Formula, Space group, Method, Remark, Result
Ta3Sn on AlGaAs2(110), -, ML-r²SCAN, -, interfacial energy σ 0.93 J/m²
intermetallic Gd₃Zn₂, P4₂/mnm, ML-r²SCAN, -, predicted VBM–CBM gap 0.00 eV
single-layer WSSe (Se side down)/TiN(100) interface, -, ML-r2SCAN+rVV10 with HSE06 band edges, this method failed a lab check, n-type barrier height 0.27 eV
tantalum indium gallium oxide Ta₈In₅Ga₅O₂₄, F4̄3m, ML-HSE06, -, predicted VBM–CBM gap 0.62 eV